Estimated by a model fitted to DFT

## film of NbAs(001) (I41md) on ZnO2H2(101) (P212121)
ML-r2SCAN+rVV10 results
remark: this method failed a lab check: work of separation
work of separation: 1.62 J/m²

## film of Ru2Si(100) (Pnma) on ZrW2(100) (Fd-3m)
ML-r2SCAN+rVV10 results
work of separation: 6.06 J/m²

## film of YCu5(11-21) (P6/mmm) on BaAgSb(11-20) (P63/mmc)
ML-r2SCAN+rVV10 results
remark: this method failed a lab check: work of separation
work of separation: 1.66 J/m²

## film of Ag(110) (Fm-3m) on Ta3Al2C(110) (P4132)
ML-r2SCAN+rVV10 results
work of separation: 2.99 J/m²

## P63/mmc Ho(10-10) on Cmcm ScSi(010)
ML-r2SCAN+rVV10 results
work of separation: 2.14 J/m²

## I4/mmm NbGa3(001) on P42/mnm IrO2(100)
ML-r2SCAN+rVV10 results
work of separation: 3.31 J/m²

## Fd-3m NdPt2(110) on Fm-3m Rh(110)
ML-r2SCAN+rVV10 results
work of separation: 4.25 J/m²

## film of BaNbO3(100) (Pm-3m) on IrSi(011) (Pnma)
ML-r2SCAN+rVV10 results
work of separation: 2.16 J/m²

## film of Pd4Se(110) (P-421c) on PdGe(011) (Pnma)
ML-r2SCAN+rVV10 results
work of separation: 3.37 J/m²

## film of PdSb2(111) (Pa-3) on FeSn(10-10) (P6/mmm)
ML-r2SCAN+rVV10 results
work of separation: 1.8 J/m²

## film of Nb(110) (Im-3m) on CsF(100) (Fm-3m)
ML-r2SCAN+rVV10 results
remark: this method failed a lab check: work of separation
work of separation: 0.52 J/m²

## film of Zr5Te4(110) (I4/m) on CuMnAs(001) (P4/nmm)
ML-r2SCAN+rVV10 results
work of separation: 1.63 J/m²